{"formula": "Cs5La4Zn4Sn4", "sg": "I-4m2", "case": "Cs and La on each other's sites, charge: 0", "xc": "ML-r2SCAN meta-GGA", "site-exchange energy for two neighboring atoms [eV]": 0.7}
{"formula": "boron trisulfide", "sg": "P21/m, #11", "case": "pair of B_S and S_B antisite defects, charge: 0", "xc": "ML-r2SCAN meta-GGA", "site-exchange energy for two neighboring atoms [eV]": 5.1}
{"formula": "Y2Si", "sg": "P4/nmm, #129", "case": "pair of Y_Si and Si_Y antisite defects, charge: 0", "xc": "ML-r2SCAN meta-GGA", "site-exchange energy for two neighboring atoms [eV]": 4.1}
{"formula": "Mg4IrO6", "sg": "R-3c, #167", "case": "pair of Mg_Ir and Ir_Mg antisite defects, charge: 0", "xc": "ML-r2SCAN meta-GGA", "site-exchange energy for two neighboring atoms [eV]": 1.8}
{"formula": "Hf4AlSi4", "sg": "C2/m, #12", "case": "pair of Si_Al and Al_Si antisite defects, charge: 0", "xc": "ML-r2SCAN meta-GGA", "site-exchange energy for two neighboring atoms [eV]": 1.1}
{"formula": "Pd3AlC", "sg": "Pm-3m, #221", "case": "pair of Pd_Al and Al_Pd antisite defects, charge: 0", "xc": "ML-r2SCAN meta-GGA", "site-exchange energy for two neighboring atoms [eV]": 1.3}
{"formula": "As2Rh3Si5", "sg": "Ibam, #72", "case": "pair of Rh_Si and Si_Rh antisite defects, charge: 0", "xc": "ML-r2SCAN meta-GGA", "site-exchange energy for two neighboring atoms [eV]": 1.9}
{"formula": "Ta3Nb3Bi2O18", "sg": "Pm", "case": "Bi and Ta on each other's sites, charge: 0", "xc": "ML-r2SCAN meta-GGA", "site-exchange energy for two neighboring atoms [eV]": 2.0}
{"formula": "In2SnS4", "sg": "Pnma, #62", "case": "pair of In_Sn and Sn_In antisite defects, charge: 0", "xc": "ML-r2SCAN+rVV10", "site-exchange energy for two neighboring atoms [eV]": 1.4}
{"formula": "Zr5RhSb3", "sg": "P63/mcm, #193", "case": "pair of Rh_Sb and Sb_Rh antisite defects, charge: 0", "xc": "ML-r2SCAN meta-GGA", "site-exchange energy for two neighboring atoms [eV]": 1.6}
{"formula": "zinc zirconate", "sg": "P-1, #2", "case": "pair of Zr_Zn and Zn_Zr antisite defects, charge: 0", "xc": "ML-r2SCAN meta-GGA", "site-exchange energy for two neighboring atoms [eV]": 1.0}
{"formula": "Ir3Sn", "sg": "I4/mcm, #140", "case": "pair of Ir_Sn and Sn_Ir antisite defects, charge: 0", "xc": "ML-r2SCAN meta-GGA", "site-exchange energy for two neighboring atoms [eV]": 1.8}
{"formula": "NaLi2NbSi4O12", "sg": "P2", "case": "Li and Nb on each other's sites, charge: 0", "xc": "ML-r2SCAN meta-GGA", "site-exchange energy for two neighboring atoms [eV]": 2.4}
{"formula": "Hf2Pd12Si7", "sg": "P-6, #174", "case": "pair of Hf_Pd and Pd_Hf antisite defects, charge: 0", "xc": "ML-r2SCAN meta-GGA", "site-exchange energy for two neighboring atoms [eV]": 1.3}
{"formula": "Ra2Nb2O7", "sg": "Cmc21, #36", "case": "pair of Ra_Nb and Nb_Ra antisite defects, charge: 0", "xc": "ML-r2SCAN+rVV10", "site-exchange energy for two neighboring atoms [eV]": 4.5}
{"formula": "Hf4AlTeW3C4", "sg": "P-6m2, #187", "case": "pair of C_Hf and Hf_C antisite defects, charge: 0", "xc": "ML-r2SCAN meta-GGA", "site-exchange energy for two neighboring atoms [eV]": 9.2}